ML estimates for materials that may not exist (not calculations).

formula & space group & case & theory & result \\
\hline
Zr2FeNiSb2 & I-42d & - & ML-r2SCAN & effective mass of a hole (m*_h) 2.0 m0 \\
AgMnHF6 & P1, no. 1 & - & ML-r2SCAN+U & effective mass of a hole (m*_h) 2.6 m0 \\
Cs5HO3 & P2/m, no. 10 & - & ML-r2SCAN+rVV10 & effective mass of a hole (m*_h) 6 m0 \\
TlCuRhI6 & C2 & - & ML-r2SCAN+rVV10 & effective mass of a hole (m*_h) 2.1 m0 \\
Ba3Ca3HfGe2O12 & I4/mmm & - & ML-r2SCAN+rVV10, averaged at 300 K & direction-averaged hole mass 2.2 m0 \\
ScAlAg2O4 & P-3m1, no. 164 & - & ML-r2SCAN & effective mass of a hole (m*_h) 1.9 m0 \\
C11H14ClNOS & P21, no. 4 & - & ML-r2SCAN+rVV10 & effective mass of a hole (m*_h) 9 m0 \\
Ba2TiS4 & C2/m, no. 12 & - & ML-r2SCAN & effective mass of a hole (m*_h) 1.2 m0 \\
PtGeAs & P21/c, no. 14 & - & ML-r2SCAN & effective mass of a hole (m*_h) 0.25 m0 \\
ordered Sr0.5Ca0.5Y2Te2S2 & Cm, no. 8 & carriers: both & ML-HSE06 with spin-orbit coupling where it matters, averaged at 300 K, over all directions & average effective mass of holes with the HSE06 hybrid functional 0.5 m0 \\
triclinic magnesium pyrovanadate & - & - & ML-r2SCAN+U & effective mass of a hole (m*_h) 7 m0 \\
Ge8H8Br2 & P21/c, no. 14 & - & ML-r2SCAN+rVV10 & effective mass of a hole (m*_h) 0.8 m0 \\
C13H10N2O6 & P-1, no. 2 & - & ML-r2SCAN+rVV10 & effective mass of a hole (m*_h) 9 m0 \\
CoGaAlO4 & P4122 & - & ML-r2SCAN+U & effective mass of a hole (m*_h) 8 m0 \\
CaCd2S3 & C222, no. 21 & - & ML-r2SCAN & effective mass of a hole (m*_h) 1.5 m0 \\
C6H8Cl8O4Pt & Pnnm, no. 58 & - & ML-r2SCAN+rVV10 & effective mass of a hole (m*_h) 8 m0 \\